Properties predicted by machine learning for known or invented materials (not calculations)

[ML-RPBE] MgNb₅Cr₃RuSe₁₂ in Pm-3m, No. 221, (111) face: adsorption energy of O by RPBE = -0.72 eV
[ML-r2SCAN+rVV10 with HSE06 band edges] monolayer MoSSe (S side down) on Al(111) (remark: this method failed a lab check): electron barrier = 0.28 eV
[ML-r2SCAN+rVV10] Cu(001)/Pt₂Si(112) (remark: this method failed a lab check): work of separation = 3.18 J/m²
[ML-r2SCAN] NiPtCu in Imm2, No. 44: predicted band gap = 0.00 eV